Rough figures, taken from calculations and perturbed at random

zinc-blende GaAs (F-43m), As monovacancy as a nearest neighbour of a single Se atom replacing As by approximate HSE06 (remark: Se_As–v_As(-2) can rearrange into a lower defect; Se_As–v_As can rearrange into a lower defect; v_As can rearrange into a lower defect) => binding energy associated with Se_As(+1) + v_As(-1) + 2 e⁻ → Se_As–v_As(-2) 0.56 eV